ML estimates for real and hypothetical materials.

1. AgScSe2 [Cm], (110) face: ML-r2SCAN meta-GGA ionization energy 5.6 eV